| Compound | Space group | System | Method | Remark | Result |
|---|---|---|---|---|---|
| C$_{13}$H$_{13}$BrCl$_{2}$O$_{2}$ | No. 4 | - | ML-r2SCAN+rVV10 | - | effective mass of electrons 6.8 m_0 |
| Ni3Si | Imm2 | - | ML-r2SCAN | - | electron-phonon resistivity at 300 K 13.6 micro-ohm cm |
| NiCdAlSb3 | Cm | - | ML-HSEsol | without LO-TO splitting | highest optical phonon frequency at Γ 320 cm⁻¹ |
| AlV$_{38}$O$_{39}$ | No. 47 | - | ML-r2SCAN | - | shear modulus of elasticity 123 GPa |
| Cs$_{21}$KTa$_{7}$Pd$_{2}$S$_{31}$ | No. 71 | - | ML-r2SCAN+rVV10 | without LO-TO splitting | highest optical phonon frequency at Γ 492 cm⁻¹ |
| Ir(001)/TiSi-terminated Ti$_{5}$Si$_{3}$(0001) interface | - | - | ML-r2SCAN+rVV10 | this method failed a lab check | work of interfacial separation per unit area 5.55 J m-2 |
| Tm$_{2}$GeO$_{5}$ | No. 62 | neutral oxygen vacancy (V$_{O}$), O-rich conditions | ML-r2SCAN | - | ΔE$_{f}$ 4.29 eV |
| a-Ta$_{0.49}$Si$_{0.27}$Ga$_{0.24}$O$_{2.12}$ | - | - | ML-r2SCAN+rVV10 | a learned potential made the glass | energy of formation from the elements -2.79 eV/atom |
| AlSb$_{0.5}$As$_{0.5}$/AlAs interface, pseudomorphic on GaAs(110) | - | - | ML-HSE06 + spin-orbit coupling | this method failed a lab check | VBO (AlAs$_{0.5}$Sb$_{0.5}$ − AlAs) 0.83 eV |
| amorphous silicon-carbon-nitrogen-hydrogen (48 at.% Si, 35 at.% C, 11 at.% N and 6 at.% H, 2.078 g/cc) | - | - | ML-r2SCAN+rVV10 | a learned potential made the glass | Young modulus 131 GPa |
| TiAl on amorphous HfO2 | - | - | ML-r2SCAN | a learned potential made the glass | work per unit area to separate the interface without relaxation 2.69 J m-2 |
| KScAlCuTe$_{4}$ | No. 81 | tellurium-on-aluminum antisite defect (Te$_{Al}$), at the defect's most favorable μ limit | ML-r2SCAN+rVV10 with HSE06 band edges | further charges may be stable | formation energy (E$_{F}$ = E$_{g}$/2) 1.43 eV |
| La$_{4}$Au$_{2}$O$_{9}$ | No. 3 | - | ML-HSE06 | - | predicted energy band gap 3.37 eV |
| ScCo on 4H-SiC(0001) | - | - | ML-r2SCAN with HSE06 band edges | this method failed a lab check | n-type Schottky barrier height 1.26 eV |
| CaYPdAu | No. 162 | - | ML-r2SCAN | - | ΔE$_{f}$ -0.81 eV/atom |
| MgSnAsP | No. 24 | antimony atom occupying a tin lattice site (Sb$_{Sn}$) | ML-DD-RSH-CAM | further charges may be stable | donor level (+1/0) above E$_{v}$ 1.59 eV |